These calculated values have been blurred a little, so none is exact

According to approximate HSE06 hybrid DFT, the N_i–H_i complex in GaN (gallium nitride) has an Eb ((H_i–N_i)^+1 formed from H_i^+1 + N_i^0, positive = bound) of 1.85 eV.

At the approximate HSE06 hybrid DFT level, the V_La–Ge_La complex in A-type La2O3 (remark: some electrons of Ge_La–v_La(-6) may be the host's own; Ge_La–v_La(-6) may not be converged; Ge_La–v_La can rearrange into a lower defect; the host may rearrange around Ge_La–v_La(-6)) shows an Eb (EF at the CBM, positive = bound) of -0.65 eV.

At the approximate HSE06 hybrid DFT level, the H_i–V_Cd complex in CdTe (cadmium telluride) shows an E(−1/+1) - E_VBM of 0.08 eV.

At the approximate HSE06 hybrid DFT level, the Ga_As–C_As complex in GaAs (gallium arsenide) shows an Eb ((C_As–Ga_As)^-1 formed from C_As^-1 + Ga_As^0, positive = bound) of 0.3 eV.

At the approximate HSE06 hybrid DFT level, the Zr_In–C_O complex in c-In2O3 (remark: the host may rearrange around C_O–Zr_In(+5); C_O–Zr_In(+5) may not be converged; C_O–Zr_In(+2) has rearranged away from the named sites) shows an E(+2/+5) - E_VBM of 2.02 eV.

According to approximate HSE06 hybrid DFT, Lu on Hf's site next to Lu on Hf's site in monoclinic HfO2 (P21/c) (remark: the host may rearrange around Lu_Hf–Lu_Hf(+1); a lower state of Lu_Hf–Lu_Hf(+1) may be missing; the host may rearrange around Lu_Hf–Lu_Hf(0)) has an E(0/+1) - E_VBM of 0.15 eV.

At the approximate HSE06 hybrid DFT level, the Zr_Si–Zr_Si complex in α-quartz O2Si shows an E(−1/0) - E_VBM of 6.47 eV.

At the approximate HSE06 hybrid DFT level, the V_Al–Mg_Al complex in theta-Al2O3 (remark: Mg_Al–v_Al can rearrange into a lower defect) shows an E(−2/−1) - E_VBM of 1.26 eV.

At the approximate HSE06 hybrid DFT level, the Ta_Hf–Ga_Hf complex in ordered Hf0.5Zr0.5O2 (#7) (alloy with ordered site occupancy) shows an Eb ((Ga_Hf–Ta_Hf)^-1 formed from Ga_Hf^-1 + Ta_Hf^0, positive = bound) of 0.24 eV.

According to approximate HSE06 hybrid DFT, the N_Ge–Ga_Ge complex in Ge has an Eb (neutral pair from neutral constituents, positive = bound) of 1.54 eV.

According to approximate HSE06 hybrid DFT, the N_C–Mg_Si complex in 4H-CSi has an Eb (neutral pair from neutral constituents, positive = bound) of 3.93 eV.

At the approximate HSE06 hybrid DFT level, the O_i–In_Si complex in Si shows an Eb ((In_Si–O_i)^0 formed from In_Si^0 + O_i^0, positive = bound) of -0.21 eV.

At the approximate HSE06 hybrid DFT level, B on Si's site next to F on O's site in HfSiO4 (I41/amd) shows an Eb (neutral pair from neutral constituents, positive = bound) of 6.03 eV.

According to approximate HSE06 hybrid DFT, the point defect Cl_Se in 2H-Se2W has an E(0/+1) - E_VBM of 1.11 eV.

At the approximate HSE06 hybrid DFT level, the Se_S–N_S complex in 2H-MoS2 (#194) shows an Eb (neutral pair from neutral constituents, positive = bound) of -0.62 eV.

At the approximate HSE06 hybrid DFT level, the V_O–Ge_Y complex in cubic O3Y2 (#206) shows an E(−3/−2) - E_VBM of 4.98 eV.

At the approximate r2SCAN meta-GGA level, O migration by the interstitial mechanism in AlN (P63mc) (wurtzite, charge 0) shows an E_mig for 3D diffusion of 1.73 eV.

At the approximate HSE06 hybrid DFT level, interstitial Ni diffusion in garnet Al5O12Y3 (neutral charge state) shows an E_mig for 3D diffusion of 0.43 eV.

At the approximate HSE06 hybrid DFT level, the V_Zn–Cl_S complex in cubic SZn shows an Eb ((Cl_S–V_Zn)^-1 formed from Cl_S^+1 + V_Zn^-2, positive = bound) of 1.08 eV.

At the approximate HSE06 hybrid DFT level, As on Ge's site next to a vacancy of Ge in rutile GeO2 (P42/mnm) (remark: As_Ge–v_Ge can rearrange into a lower defect; v_Ge can rearrange into a lower defect) shows an Eb ((As_Ge–V_Ge)^-2 formed from As_Ge^+1 + V_Ge^-3, positive = bound) of 1.72 eV.

At the approximate HSE06 hybrid DFT level, interstitial Pt diffusion in ZnTe (zinc telluride) (neutral charge state) shows an E_mig for 3D diffusion of 0.54 eV.

According to approximate r2SCAN meta-GGA, interstitial Cr diffusion in zinc blende AsB (neutral charge state) (remark: At the highest saddle the closed shell isn't the lowest electronic state; If the spin changes on the way, to 4 unpaired electrons, the barrier in r2SCAN could be as low as 1.86 eV; If the spin changes on the way, to 4 unpaired electrons, the barrier in HSE06 could be as low as 1.51 eV; If the spin changes on the way, to 2 unpaired electrons, the barrier in r2SCAN in the smaller cell could be as low as 2.58 eV) has an E_mig for 3D diffusion of 3.47 eV.

At the approximate HSE06 hybrid DFT level, the O_i–F_O complex in monoclinic Ga2O3 (remark: F_O–O_i(-1) has rearranged away from the named sites) shows an Eb (EF at the CBM, positive = bound) of 2.84 eV.

According to approximate r2SCAN meta-GGA, interstitial Li diffusion in ordered crystalline GaInO4Zn (1+ charge state) has a [0 1 0] migration barrier of 0.08 eV.